Surrogate-model predictions

With surrogate hybrid DFT (HSE06), we obtain for a potassium–nitrogen defect pair (K_{i}–N_{i}) in 4H-SiC (remark: shallow levels aren't counted) an ε(+/2+) − Ev of 0.47 eV.
Calculations on Li on Al's site next to Si on Al's site in α-Al2O3 (R-3c) with ML-hybrid DFT (HSE06) (remark: shallow levels aren't counted) yield an ε(3-/-) − Ev of 7.77 eV.
Calculations on a calcium–copper defect pair (Ca_{Ga}–Cu_{i}) in beta-Ga2O3 (C2/m) with surrogate hybrid DFT (HSE06) (remark: shallow levels aren't counted) yield an ε(0/+) − Ev of 2.28 eV.
With ML-estimated hybrid DFT (HSE06), we obtain for a calcium–iron defect pair (Ca_{Hf}–Fe_{Hf}) in baddeleyite-type HfO2 (remark: shallow levels aren't counted) an ε(0/+) − Ev of 0.54 eV.
With estimated hybrid DFT (HSE06), we obtain for Cd on Zr's site next to interstitial Co in HfZrO4 (Pc) (an ordered alloy) (remark: shallow levels aren't counted) an ε(2+/3+) − Ev of 0.51 eV.
With ML-predicted hybrid DFT (HSE06), we obtain for a beryllium–carbon defect pair (Be_{Al}–C_{i}) in AlN (remark: shallow levels aren't counted) an ε(-/0) − Ev of 3.24 eV.
Calculations on a germanium–nitrogen defect pair (Ge_{Si}–N_{i}) in hafnon (HfSiO4) with ML-estimated hybrid DFT (HSE06) (remark: shallow levels aren't counted) yield an ε(-/0) − Ev of 3.13 eV.
With estimated hybrid DFT (HSE06), we obtain for a beryllium–chlorine defect pair (Be_{i}–Cl_{i}) in cubic Y2O3 (Ia-3) (remark: shallow levels aren't counted) an ε(+/2+) − Ev of 1.9 eV.